BiRbTe2 has an ML-estimated total thermal conductivity of 0.53 W/mK.